Surrogate-model predictions.

Calculations on CaZn2V2O8 (P2/c) with ML-r2SCAN yield an elastic constant (C44) of 29.8 GPa. Calculations on FeSiTa4 (P4/mcc, #124) with ML-r2SCAN yield a resistivity times mean free path along worst axis of 32.4 ×10⁻¹⁶ Ω m². With ML-r2SCAN, we obtain for BaCaHf2Sn2 (P-3m1, #164) a hydrostatic bulk modulus of 49 GPa. With ML-r2SCAN, we obtain for Ti2V2C3 (I41) a highest plasma frequency of 3.36 eV. Calculations on Al0.625Ga0.375N/In0.125Ga0.875N on GaN(10−10) with ML-HSE06 with spin–orbit coupling yield an estimated first layer's gap of 4.08 eV. With ML-r2SCAN, we obtain for Ca2Pt2Sn (Immm, #71) a states at Fermi level with spin-orbit coupling of 0.481 per eV per atom. With ML-r2SCAN, we obtain for AsNi2P2VZr8 (Cmmm, #65) a Poisson ratio of 0.289. With ML-r2SCAN+U, we obtain for CaLaGd2O6 (P21/m) a spin polarisation of current of 100 %. With ML-r2SCAN shifted to the HSE06 gap, we obtain for K2Np2O7Sr (I4/mmm, #139) an onset of direct absorption at 1 per μm of 3.21 eV. Calculations on CoO6Si3 (Cmmm, #65) with ML-HSE06 yield a magnetisation of 0.002 T. With ML-r2SCAN, we obtain for Cu2HfO9 (P4/mmm, #123) a states at Fermi level with spin-orbit coupling of 0.321 per eV per atom. With ML-r2SCAN+rVV10, we obtain for Rh(111) on NaTaO3(010) (orthorhombic perovskite structure) (remark: this method failed a lab check) a contact angle of 135 degrees. With ML-HSE06, we obtain for B on Zn's site in ZnS (F-43m) (remark: further charges may be stable) a transition level below conduction band (+1/0) of 0.39 eV. Calculations on AuSrZn (P6_3/mmc, #194) with ML-r2SCAN yield a permittivity at 633 nm (ε2) of 11.8. With ML-r2SCAN, we obtain for AuBaMg2 (Cmcm, #63) an elastic constant (C33) of 56 GPa. Calculations on LaRh2Si2 (P4/nmm, #129) with ML-r2SCAN yield a bulk over shear modulus of 2.67. With ML-r2SCAN+rVV10 with HSE06 band edges, we obtain for fergusonite PrNbO4(22-1) on hexagonal BN(0001) (remark: 4f levels left out) a conduction offset (film less substrate) of -1.42 eV. Calculations on B2FeLa3Rh6 (R-3m, #166) with ML-r2SCAN yield an elastic constant (C33) of 265 GPa. With ML-r2SCAN+rVV10, we obtain for the Ag(111)–LiYF4(101) interface (remark: this method failed a lab check) a work of adhesion (at most twice the metal's surface energy) of 0.389 J/m². With ML-r2SCAN, we obtain for Hg3Li3Lu4S12Sm2 (C2/c, #15) a cohesive energy with spin-orbit coupling of 4.47 eV/atom. Calculations on Ag4Cd4Cl3F21Pd4 (P1, #1) with ML-r2SCAN yield a cohesive energy of 3.18 eV/atom. With ML-r2SCAN, we obtain for Al2CoRu (P2_1/m, #11) a resistivity times mean free path of 14.9 ×10⁻¹⁶ Ω m². With ML-r2SCAN, we obtain for ZnIn2SeO3 (P1) (at 300 K) a frequency below which heat is carried (90%) of 94 cm-1. With ML-r2SCAN, we obtain for CuGa2Hf3 (Cmmm, #65) an estimated band gap with spin-orbit coupling of 0.00 eV.